- Gd2Al6Ga24Cu7 (C2/m): ML-DFT-r2SCAN unscreened plasma frequency 4.16 eV
- orthorhombic Hf<sub>2</sub>Zr<sub>29</sub>Ta<sub>2</sub>Si<sub>2</sub>Ni<sub>3</sub> (Amm2, orthorhombic): ML-DFT-r2SCAN unscreened plasma frequency 1.96 eV
- Y3Si2Al9 (Immm): ML-DFT-r2SCAN unscreened plasma frequency 4.35 eV
- tetragonal Mg<sub>6</sub>In<sub>3</sub>As<sub>2</sub>Au<sub>4</sub> (P4/mbm, tetragonal): ML-DFT-r2SCAN unscreened plasma frequency 4.76 eV
- rhombohedral Mo<sub>2</sub>Co<sub>3</sub>Nb<sub>3</sub>Ta<sub>2</sub>Y<sub>3</sub> (R-3m, rhombohedral): ML-DFT-r2SCAN unscreened plasma frequency 2.61 eV
- orthorhombic Ti-Rh-In compound Ti<sub>5</sub>Rh<sub>6</sub>In (Immm, orthorhombic): ML-DFT-r2SCAN unscreened plasma frequency 2.83 eV
- tetragonal Mg-V-Rh-Ir compound MgVRhIr (P4mm, tetragonal): ML-DFT-r2SCAN unscreened plasma frequency 4.10 eV
- Zn2TiTe4 (P4/mmm): ML-r2SCAN+rVV10 unscreened plasma frequency 1.18 eV
- rhombohedral La-Pd-Zn-Sn compound LaPd<sub>4</sub>Zn<sub>2</sub>Sn (R-3m, rhombohedral): ML-DFT-r2SCAN unscreened plasma frequency 4.87 eV
- orthorhombic zirconium ruthenium carbide Zr<sub>6</sub>RuC<sub>4</sub> (Cmcm, orthorhombic): ML-DFT-r2SCAN unscreened plasma frequency 2.81 eV
- cubic Ag-Cd-Sn compound AgCdSn (F-43m, cubic): ML-DFT-r2SCAN Drude plasma frequency calculated with r2SCAN 7.47 eV
- orthorhombic Mg-Zr-Pt compound Mg<sub>2</sub>Zr<sub>2</sub>Pt<sub>3</sub> (Imm2, orthorhombic): ML-DFT-r2SCAN unscreened plasma frequency 3.28 eV